Predictions of a model fitted to DFT for possibly hypothetical materials

ML-r2SCAN+rVV10 with HSE06 band edges predicts that a trirutile MgTa$_{2}$O$_{6}$(100)/rhombohedral InF$_{3}$(01-12) junction has a CBO (MgTa$_{2}$O$_{6}$ − InF$_{3}$) of 0.36 eV.
ML-r2SCAN+U gives In$_{2}$HfO$_{5}$ (space group P2$_{1}$/c) (at 300 kelvin) a phonon frequency below which 50% of the heat is carried of 49.0 1/cm.
ML-DFT-r2SCAN gives TiMnSi$_{2}$ (space group P4/mmm) a phonon contribution to the Helmholtz free energy (T = 298 K) of 26 meV/atom.
ML-r2SCAN+rVV10 predicts that Ca$_{3}$Mg$_{2}$Sb$_{6}$Pd$_{4}$Pt$_{4}$ (space group Immm) has a small-sphere absorption in water over the 400–700 nm range of 19.6 μm²/μm³.
ML-DFT-r2SCAN gives RuRh2OsAu4 (space group R-3m) a ρ$_{calc}$ of 16.9 g/cc.
ML-DFT-r2SCAN gives Ca$_{3}$Cu$_{2}$H$_{5}$Cl$_{5}$ (space group P4/nmm) a hole density-of-states effective mass of 4.0 mₑ.
ML-DFT-r2SCAN gives VCoAuCu (space group Pmmm) a density of states at the Fermi level with spin-orbit coupling of 0.550 per eV per atom.
ML-DFT-r2SCAN predicts that NaBC4S8 (space group Cmcm) has a Debye temperature θ$_{D}$ of 227 K.
ML-DFT-r2SCAN predicts that Ba2Cu3InGa4 (space group P-4m2) has a bare Drude plasma energy of 4.46 eV.
ML-DFT-r2SCAN predicts that LaPdCuAl$_{2}$ (space group P4/nmm) has an absorptive part of the interband relative permittivity at 1.5 eV of 17.8.
ML-DFT-r2SCAN predicts that Ca$_{3}$Pd$_{7}$V$_{2}$ (space group R-3m) has a bulk modulus B of 105 GPa.
ML-r2SCAN+rVV10 with HSE06 band edges predicts that a fcc Cu(100) contact to orthorhombic Sb$_{2}$S$_{3}$(100) (remark: this method failed a lab check) has a hole Schottky barrier of 1.24 eV.
ML-r2SCAN+rVV10 gives amorphous Cu91Ti9 oxide (remark: a learned potential made the glass) an average coordination number of the cations of 4.62.
ML-DFT-r2SCAN gives TiIrY2 (space group Cmcm) a reflectance at a wavelength of 633 nm of 53.0 %.
ML-r2SCAN+rVV10 gives Ba$_{2}$Be$_{3}$I$_{10}$ (space group R-3m) an estimated direct band gap deformation potential ∂E$_{g}$,dir/∂ln V of 2.00 eV.
ML-DFT-r2SCAN predicts that La$_{2}$Sc$_{2}$Mg (space group P4/mbm) has a L* of 83.9.
ML-r2SCAN+SOC gives Rb4InSbF12 (space group P4/mmm) a r2SCAN band gap with spin-orbit coupling of 4.09 eV.
ML-DFT-r2SCAN predicts that Ca6HfZr2Al6 (space group I4/mmm) has a plasma frequency along the direction where it is lowest of 1.24 eV.
ML-DFT-r2SCAN predicts that TiCrSi$_{2}$ (space group Pbam) has a 44 component of the elastic stiffness tensor in Voigt notation of 123.4 GPa.
ML-DFT-r2SCAN gives Mg$_{3}$Cu$_{8}$Sn (space group P3m1) a bare Drude plasma energy of 5.02 eV.
ML-DFT-r2SCAN gives TiMnCo$_{2}$Ir$_{2}$In$_{2}$ (space group P-4m2) a L* of 78.1.
ML-r2SCAN+rVV10 gives Fr$_{2}$PbSe$_{2}$ (space group P2$_{1}$/c) an estimated direct band gap of 1.77 eV.
ML-DFT-r2SCAN gives MgIrV$_{4}$ (space group I4/mcm) an absorptive part of the interband relative permittivity at 0.75 eV of 46.8.
ML-DFT-r2SCAN gives BaGdAsSe (space group P6$_{3}$mc) an average LO phonon energy of 22.8 meV.